Crystal, Space group, Case, Functional, Surface energy [J/m²]
orthorhombic Mg3Rh3Ga, Cmmm, (210) slab, ML-r2SCAN, 1.5
InHf2O4N, P21/c, (10-1) surface, ML-r2SCAN, 1.3
tetragonal TiPd4Al5, P4/mmm, (001) slab, ML-PBEsol, 1.8
YFe5Si3Rh2, Cmmm, (130) surface, ML-r2SCAN, 2.0